Learned estimates of DFT results for known or invented materials.

| Compound | Method | Remark | Result |
|---|---|---|---|
| 4H-SiC–amorphous Zr0.6Si0.4O1.71N0.19 interface | ML-r²SCAN with hybrid band edges | a learned potential made the glass; this method failed a lab check | conduction-band offset ΔE_c (Zr0.6Si0.4O1.71N0.19 relative to 4H-SiC) 0.89 eV |
| amorphous Ca0.7Hf0.3O1.3 on 4H-SiC | ML-r²SCAN with hybrid band edges | a learned potential made the glass; this method failed a lab check | conduction-band offset ΔE_c (Ca0.7Hf0.3O1.3 relative to 4H-SiC) -0.18 eV |
| GaN–amorphous Ti0.5Zr0.5O1.71N0.19 interface | ML-r²SCAN with hybrid band edges | a learned potential made the glass; this method failed a lab check | conduction-band offset ΔE_c (Ti0.5Zr0.5O1.71N0.19 relative to GaN) 0.62 eV |
| amorphous CaO on SiGe | ML-r²SCAN with hybrid band edges | a learned potential made the glass; this method failed a lab check | conduction-band offset ΔE_c (CaO relative to SiGe) 1.43 eV |
| amorphous Y0.8B0.2O1.5 on monolayer MoS2 | ML-r²SCAN with hybrid band edges | a learned potential made the glass; this method failed a lab check | conduction-band offset ΔE_c (Y0.8B0.2O1.5 relative to MoS2) 3.56 eV |
| amorphous Ge0.6Ba0.4O1.6 on Ge | ML-r²SCAN with hybrid band edges | a learned potential made the glass; this method failed a lab check | conduction-band offset ΔE_c (Ge0.6Ba0.4O1.6 relative to Ge) 1.80 eV |
| GaN–amorphous La0.8Zn0.2O1.4 interface | ML-r²SCAN with hybrid band edges | a learned potential made the glass; this method failed a lab check | conduction-band offset ΔE_c (La0.8Zn0.2O1.4 relative to GaN) 1.44 eV |
| GaN–amorphous Si0.6Al0.4O1.54N0.17 interface | ML-r²SCAN with hybrid band edges | a learned potential made the glass; this method failed a lab check | conduction-band offset ΔE_c (Si0.6Al0.4O1.54N0.17 relative to GaN) 3.57 eV |